Machine-learning estimates, not calculations

| compound | symmetry | case | method | remark | transition level above valence band (-1/-3) [eV] |
|---|---|---|---|---|---|
| monoclinic HfO₂ | P2₁/c | F–Cd complex (FO–CdHf) | ML-HSE06 | shallow levels aren't counted | 5.69 |